# Predictions of a model fitted to DFT for real and hypothetical materials

| Formula | Functional | Remark | E_form [eV/atom] |
|---|---|---|---|
| glassy Si₀.₅₃Al₀.₄₇O₁.₁₃₅N₀.₄₂ | ML-r2SCAN | a learned potential made the glass | -2.43 |